Q: What does ML-r2SCAN+rVV10 give for Ba4SnAs4 (P42/nmc)?
A: The effective hole mass along the crystallographic c axis is 1.7 m₀.

Q: What does ML-r2SCAN+rVV10 give for SbPo6IF6 (P2/c)?
A: The effective hole mass along the crystallographic c axis is 0.8 m₀.

Q: What does ML-r2SCAN+rVV10 give for C$_{6}$H$_{8}$N$_{2}$O$_{2}$ (P$\bar{1}$, No. 2)?
A: The effective hole mass along the crystallographic c axis is 4 m₀.

Task: estimate the ML-r2SCAN+rVV10 result for PSe (I$\bar{4}$2m, No. 121).
Answer: effective hole mass along the crystallographic c axis 1.5 m₀